Compound; Symmetry; Theory; Result
SrAu2GeS4; I222; ML-r²SCAN+rVV10 and r²SCAN; maximum e_33 over all directions 0.42 C/m2
Y3HfFe4; Pmma; ML-DFT-r2SCAN; energy of formation including the spin-orbit interaction 0.11 eV atom⁻¹
Sc4Pt2Zn; R-3m; ML-DFT-r2SCAN; Young's modulus 95 GPa
Al8Co3Si4Ni3Mo6; Pnma; ML-DFT-r2SCAN; Poisson's ratio 0.251